Estimates only: a machine-learned model predicted what each named method would give, and no value below is a calculation or measurement. Some random noise has been added.

We report the ML-HSE binding energy (positive if they attract) (between neutral defects) for Ta on Si's site next to interstitial Li in Si2N2O (Cmc21) as 1.4 eV.
Going by ML-HSE, the pair binding energy (neutral defects, energy released on pairing) for Pt_Ga-N_As in GaAs should be about 0.3 eV.
Method: ML-HSE; property: binding energy (positive if they attract) (between neutral defects); structure: interstitial vanadium next to interstitial Zr in zinc-blende GaSb (F-43m); value: 1.08 eV.
Result for a bismuth-for-selenium substitution neighboring interstitial sulfur in 2H-tungsten diselenide, ML-HSE level, binding energy (positive if they attract) (between neutral defects): -0.2 eV.
